Formula & Method & Remark & Electron barrier [eV] \\
\hline
PtSe$_{2}$ (0001) [P$\bar{3}$m1] on a SnS (100) [Pnma] substrate & ML-r2SCAN+rVV10 with HSE06 band edges & this method failed a lab check & 1.03 \\
P63/mmc Zr2InN(0001) on R-3m NaScO2(10-14) & ML-r2SCAN+rVV10 with HSE06 band edges & this method failed a lab check & 1.22 \\
Ag (100) [Fm$\bar{3}$m] on a BaGeF$_{6}$ (10$\bar{1}$0) [R$\bar{3}$m] substrate, fit 4 & ML-r2SCAN+rVV10 with HSE06 band edges & this method failed a lab check & 1.83 \\
CrB (111) [Cmcm] on a B$_{6}$P (01$\bar{1}$2) [R$\bar{3}$m] substrate & ML-r2SCAN+rVV10 with HSE06 band edges & this method failed a lab check & 1.32 \\
Pnnm CrB4(100) on Cmc21 Y3GaO6(110) & ML-r2SCAN+rVV10 with HSE06 band edges & this method failed a lab check & 1.55 \\
ZrNi$_{3}$ (10$\bar{1}$0) [P6$_{3}$/mmc] on a SrAs (10$\bar{1}$0) [P$\bar{6}$2m] substrate & ML-r2SCAN+rVV10 with HSE06 band edges & this method failed a lab check & 0.02 \\
TaN (10$\bar{1}$0) [P$\bar{6}$m2] on a BiGaO$_{3}$ (100) [Pcca] substrate, fit 3 & ML-r2SCAN+rVV10 with HSE06 band edges & this method failed a lab check & 0.33 \\
TbMg (100) [Pm$\bar{3}$m] on a SrZn$_{2}$P$_{2}$ (10$\bar{1}$1) [P$\bar{3}$m1] substrate, fit 3 & ML-r2SCAN+rVV10 with HSE06 band edges & this method failed a lab check; 4f levels left out & 0.38 \\
P63/mmc Mg(10-10) on Pnma YF3(010), fit 2 & ML-r2SCAN+rVV10 with HSE06 band edges & this method failed a lab check & 2.39 \\
MgPd (110) [Pm$\bar{3}$m] on an InI (010) [Cmcm] substrate & ML-r2SCAN+rVV10 with HSE06 band edges & this method failed a lab check & 0.59 \\
Au (110) [Fm$\bar{3}$m] on a SrS (100) [Fm$\bar{3}$m] substrate & ML-r2SCAN+rVV10 with HSE06 band edges & this method failed a lab check & 1.33 \\
Fm-3m Au(111) on I4mm BaSrTi2O6(110) [perovskite (100)] & ML-r2SCAN+rVV10 with HSE06 band edges & this method failed a lab check & 0.52 \\
AcH$_{2}$ (110) [Fm$\bar{3}$m] on an AlInAs$_{2}$ (100) [P$\bar{4}$m2] [zincblende (110)] substrate & ML-r2SCAN+rVV10 with HSE06 band edges & this method failed a lab check & 0.31 \\
Pm-3m TmAu(111) on R-3m KSmS2(0001) & ML-r2SCAN+rVV10 with HSE06 band edges & this method failed a lab check; 4f levels left out & 0.89 \\
PtCoO$_{2}$ (01$\bar{1}$2) [R$\bar{3}$m] on a MgNb$_{2}$O$_{6}$ (010) [Pbcn] substrate & ML-r2SCAN+rVV10 with HSE06 band edges & this method failed a lab check & 1.80 \\
NiSi$_{2}$ (110) [Fm$\bar{3}$m] on a LiH (100) [Fm$\bar{3}$m] substrate & ML-r2SCAN+rVV10 with HSE06 band edges & this method failed a lab check & 2.15 \\